ZrSiSe/single-layer ZrNCl contact by ML-r²SCAN+rVV10 => unrelaxed W$_{sep}$ 0.23 J m-2
Sr$_2$Ac$_2$O$_2$Se$_3$ (space group No. 12), at 300 K by ML-r2SCAN => isotopically pure lattice thermal conductivity 2.70 W/(m K)
Cd$_4$CaCl$_{10}$ (space group No. 71) by ML-r²SCAN+rVV10 => formation enthalpy -1.68 eV/atom
amorphous Al56Y33Sr11 oxide by ML-r²SCAN+rVV10 (remark: a learned potential made the glass) => energy of formation from the elements -3.45 eV/atom